Surrogate-model predictions

hexagonal Dy(0001) on top of hcp Os(0001) by ML-estimated r2SCAN+rVV10 → work of separation 4.23 J/m²
orthorhombic CaBr2(010) on top of monoclinic HfO2(11-1) by ML-estimated r2SCAN+rVV10 → work of separation 0.73 J/m²